Task: estimate the ML-r2SCAN+U and HSE06 result for Co₃Al₂In₃O₁₂ (space group Ia3̄d, cubic).
Answer: strongest IR peak position 525 1/cm

Q: What does ML-r2SCAN give for LiSr₃Be₃(BO₃)₃F₄ (space group R3m, rhombohedral)?
A: The strongest IR peak position is 1256 1/cm.

Q: What does ML-r2SCAN give for Ba₃Nb₂O₈ (space group R3̄m, rhombohedral)?
A: The strongest IR peak position is 772 1/cm.

Q: What does ML-r2SCAN+U and HSE06 give for TaBiF6 (space group R-3)?
A: The strongest IR peak position is 444 1/cm.

Q: What does ML-r2SCAN give for Sr4AsSbO (space group I4mm)?
A: The strongest IR peak position is 314 1/cm.

Task: estimate the ML-r2SCAN result for strontium metavanadate (space group P2₁/c, monoclinic).
Answer: strongest IR peak position 499 1/cm

Q: What does ML-r2SCAN+U and HSE06 give for Sr₂MnScO₅ (space group Ima2, orthorhombic)?
A: The strongest IR peak position is 404 1/cm.

Task: estimate the ML-r2SCAN+rVV10 and r2SCAN result for Mg₄ZnS₅ (space group R3m, rhombohedral).
Answer: strongest IR peak position 335 1/cm

Q: What does ML-r2SCAN give for RaZnZr₂O₇ (space group Ama2, orthorhombic)?
A: The strongest IR peak position is 292 1/cm.

Task: estimate the ML-r2SCAN+U and HSE06 result for BeAs₂O₆ (space group C2, monoclinic).
Answer: strongest IR peak position 853 1/cm

Task: estimate the ML-r2SCAN+rVV10 and r2SCAN result for Ca₂ScInS₅ (space group Cmc2₁, orthorhombic).
Answer: strongest IR peak position 203 1/cm

Q: What does ML-r2SCAN+rVV10 and r2SCAN give for Sr4GeSe5 (space group I4)?
A: The strongest IR peak position is 107 1/cm.

Task: estimate the ML-r2SCAN+rVV10 and r2SCAN result for MgCN₃H₆Br₃ (space group C2/c, monoclinic).
Answer: strongest IR peak position 3144 1/cm

Q: What does ML-r2SCAN give for SrB₄O₆F₂ (space group P1̄, triclinic)?
A: The strongest IR peak position is 1235 1/cm.

Q: What does ML-r2SCAN give for Ra₂CaSn₂O₇ (space group I4/mmm, tetragonal)?
A: The strongest IR peak position is 313 1/cm.

Q: What does ML-r2SCAN and HSE06 give for LiIrO₂(NO₃) (space group Pmn2₁, orthorhombic)?
A: The strongest IR peak position is 1301 1/cm.

Q: What does ML-r2SCAN+rVV10 and r2SCAN give for Ca₃ZnTe₄ (space group Cmmm, orthorhombic)?
A: The strongest IR peak position is 142 1/cm.

Task: estimate the ML-r2SCAN+rVV10 and r2SCAN result for rubidium hexabromoplatinate (space group Fm3̄m, cubic).
Answer: strongest IR peak position 217 1/cm

Task: estimate the ML-r2SCAN result for KPbIO6 (space group Cmmm).
Answer: strongest IR peak position 522 1/cm

Q: What does ML-r2SCAN+rVV10 and r2SCAN give for Fr₂LiLuCl₆ (space group Fm3̄m, cubic)?
A: The strongest IR peak position is 226 1/cm.

Q: What does ML-r2SCAN+rVV10 and HSE06 give for YMgScSe4 (space group Imma)?
A: The strongest IR peak position is 197 1/cm.

Q: What does ML-r2SCAN and HSE06 give for CsCrP₂S₇ (space group C2, monoclinic)?
A: The strongest IR peak position is 535 1/cm.

Task: estimate the ML-r2SCAN result for KPt₂S₃ (space group R3̄m, rhombohedral).
Answer: strongest IR peak position 299 1/cm

Q: What does ML-r2SCAN+rVV10 and r2SCAN give for CsAgZnS₂ (space group Cmme, orthorhombic)?
A: The strongest IR peak position is 247 1/cm.